Machine-learning estimates, not calculations

compound	space group	system	theory	remark	result
zinc-blende InP	F-43m	complex of substitutional B on the In sublattice and Re replacing an In atom	ML-HSE06	shallow levels aren't counted	transition level above valence band (+1/0) 1.08 eV
β-Ga2O3	-	Re replacing a Ga atom paired with interstitial C	estimated HSE06	shallow levels aren't counted	+2/+1 level relative to the VBM 2.74 eV
bixbyite In2O3	-	Re on the In site next to a missing In atom	surrogate HSE06	shallow levels aren't counted	transition level above valence band (+3/+1) 1.04 eV
monoclinic ZrO2	-	complex of calcium substituting for zirconium and a N_i interstitial	ML-HSE06	shallow levels aren't counted	(+3/+1) level measured from the valence band maximum 0.74 eV
silicon	-	Pd_Si-Pt_Si pair	estimated HSE06	shallow levels aren't counted	+2/+1 ionization level above the VBM 0.06 eV
SiGe, ordered as zinc blende (the real alloy is random)	-	complex of Se in place of one Si atom and a F interstitial	ML-predicted HSE06	shallow levels aren't counted	0/-1 level, VBM-referenced 0.96 eV
bulk 2H-WSe2	-	Ga on W's site next to P on W's site	ML-estimated HSE06	shallow levels aren't counted	E(0/-1) − E_VBM 0.2 eV
polar orthorhombic HfO2	-	nearest-neighbor pair of S at an O site and a Ca_Hf substitution	ML-predicted HSE06	shallow levels aren't counted	transition level for +4/+2 relative to the VBM 1.47 eV
BN	F-43m	interstitial Co next to interstitial Co	surrogate HSE06	shallow levels aren't counted	transition level above valence band (+1/0) 4.14 eV
cubic GaAs	-	first-neighbour pair formed by the Se-on-As substitution and an extra Cu atom between lattice sites	ML-HSE06	shallow levels aren't counted	thermodynamic +2/0 level above the valence band 0.91 eV
α-quartz SiO2	-	B on Si's site next to interstitial Cu	ML-predicted HSE06	shallow levels aren't counted	energy of the 0/-2 transition above the valence band top 6.86 eV
2H-AlN	-	N on Al's site next to interstitial Be	ML-HSE06	shallow levels aren't counted	transition level above valence band (-3/-4) 5.42 eV
zinc-blende GaSb	-	Ga interstitial adjacent to substitutional Cl on the Sb site	ML-predicted HSE06	shallow levels aren't counted	E(+3/+1) − E_VBM 0.06 eV
4H-SiC	P63mc	first-neighbour pair formed by the La_Si substitutional defect and one F atom in place of a host C atom	surrogate HSE06	shallow levels aren't counted	ε(0/-1) − E_V 2.9 eV
rutile TiO2	-	complex of Re replacing a Ti atom and a Sn atom occupying a Ti site	estimated HSE06	shallow levels aren't counted	position of the +2/+1 level above the VBM 2.48 eV
wurtzite GaN	P63mc	complex of a single Be interstitial and Si on the Ga sublattice at nearest-neighbour separation	ML-HSE06	shallow levels aren't counted	transition level above valence band (+3/+1) 2.81 eV